Estimates from a network trained on simulations for possibly hypothetical materials (not calculations)

Q: What does ML-r2SCAN+rVV10 with HSE06 band edges give for Mo(110)/PbWO4(101) (scheelite type)?
A: The E_c − E_F at the interface is 1.41 eV.

Task: estimate the ML-r²SCAN result for Ir3Mg2Si (No. 1).
Answer: ΔE_f -0.57 eV/atom

Q: What does ML-r2SCAN+rVV10 give for amorphous Au47Al28Y25 oxide (remark: a learned potential made the glass)?
A: The density (d) is 6.83 g cm⁻³.

Task: estimate the ML-r2SCAN+rVV10 result for Sn2NTe (R-3m).
Answer: estimated energy gap 0.00 eV

Q: What does ML-r2SCAN+rVV10 with HSE06 band edges give for 1L Sb2Te3 in contact with Ru(10-11) (remark: this method failed a lab check)?
A: The E_c − E_F at the interface is -0.17 eV.

Task: estimate the ML-r²SCAN result for SnRu2Mg (No. 123).
Answer: shear modulus G 89 GPa

Task: estimate the ML-r²SCAN result for HfSn15H6Pt21 (No. 31).
Answer: resistivity ρ at 300 K 30.5 uOhm cm

Q: What does ML-r2SCAN+rVV10 give for a film of bcc Nb(110) on hexagonal AgCoO2(0001) (remark: this method failed a lab check)?
A: The ideal work of separation (W_sep) is 2.79 J/m2.

Task: estimate the ML-r2SCAN with HSE06 band edges result for the WP2–AlGaN2(10-10) interface (remark: this method failed a lab check).
Answer: E_c − E_F at the interface 1.31 eV

Task: estimate the ML-r2SCAN and r2SCAN+rVV10 result for C4H8Br2N4 (P21/c).
Answer: low-frequency dielectric constant 4.55

Q: What does ML-r²SCAN give for a neutral Ti vacancy in Ca2TiO4 (Pnma) (Ti-rich)?
A: The E_form is 14.14 eV.

Q: What does ML-r²SCAN give for Ni6TbGe4 (No. 187)?
A: The average linear thermal expansivity at T = 300 K is 12.2 ppm/°C.

Task: estimate the ML-HSE06 + SOC result for the In0.625Al0.125Ga0.25As–InAlAs (62.5% In) heterointerface, coherently strained to (001)-oriented InP (remark: this method failed a lab check).
Answer: CBM of the second layer relative to the first layer 0.29 eV

Q: What does ML-r²SCAN give for a neutral Mg vacancy in La2MgIn2 (P4/mbm) (Mg-rich)?
A: The E_form is 1.39 eV.

Q: What does ML-r2SCAN+rVV10 give for Y2TiP2PtS12 (No. 5) (remark: without LO-TO splitting)?
A: The top zone-centre optical mode is 591 cm-1.

Q: What does ML-r2SCAN and r2SCAN+rVV10 give for BiO4As (No. 39)?
A: The ion-clamped dielectric constant is 4.24.

Q: What does ML-r²SCAN give for YSn on amorphous SiO2 (remark: a learned potential made the glass; this method failed a lab check)?
A: The Φ_m,eff is 3.49 eV.

Q: What does ML-r2SCAN+rVV10 give for Be2MgCaSr2Cl12 (No. 156)?
A: The ΔE_f is -2.34 eV/atom.

Q: What does ML-r2SCAN+rVV10 give for 46B2O3·54SiO2 glass (remark: a learned potential made the glass)?
A: The energy of formation ΔE_f is -2.70 eV/atom.

Task: estimate the ML-HSE06 result for SrAu4Bi2 (P-3).
Answer: estimated energy gap 0.00 eV

Q: What does ML-r2SCAN with hybrid band edges give for Ga2O3 on top of GaN (remark: a learned potential made the glass; this method failed a lab check)?
A: The electron barrier height is 0.35 eV.

Q: What does ML-HSE06 give for Sn3CoCd4P16O48 (No. 1)?
A: The estimated energy gap is 3.93 eV.

Task: estimate the ML-r2SCAN+rVV10 with HSE06 band edges result for orthorhombic Ag2BaSnSe4(010) contacted by monoclinic TaSe3(10-1) (remark: this method failed a lab check).
Answer: E_c − E_F at the interface 0.71 eV

Task: estimate the ML-r2SCAN+U result for PdMnLaCaO6 (No. 1).
Answer: bulk modulus B_0 166 GPa

Q: What does ML-r²SCAN give for a neutral S vacancy in TaTi4C3S2 (F-43m) (S-rich)?
A: The E_form is 3.31 eV.

Task: estimate the ML-r2SCAN+rVV10 result for Fm-3m InTe(100) on R-3m AgScO2(01-12) (remark: this method failed a lab check).
Answer: ideal work of separation (W_sep) 0.59 J/m2

Q: What does ML-r2SCAN+rVV10 give for a film of monoclinic NbSb2(001) on Pu2C3-type Y2C3(100) (remark: this method failed a lab check)?
A: The ideal work of separation (W_sep) is 2.25 J/m2.

Task: estimate the ML-HSE06 + SOC result for the InAlP (75% In)–InGaAs (93.75% In) heterointerface, coherently strained to (001)-oriented InAs0.375P0.625 (remark: this method failed a lab check).
Answer: CBM of the second layer relative to the first layer -0.79 eV

Task: estimate the ML-r²SCAN result for a (221)-oriented Ga2Ba4Te2S5 surface (No. 127).
Answer: E_ads(O) from r2SCAN 0.80 eV

Task: estimate the ML-r²SCAN result for Zn as a dilute alloying solute in Sn (No. 141).
Answer: enthalpy of dissolution of the solute from its elemental form 0.35 eV

Task: estimate the ML-r²SCAN result for ZnIr4Ru (P63/mcm).
Answer: bulk modulus B_0 306 GPa

Task: estimate the ML-r2SCAN+rVV10 result for amorphous Si77Ni14Ba9 oxynitride with 23% N (remark: a learned potential made the glass).
Answer: density (d) 3.07 g cm⁻³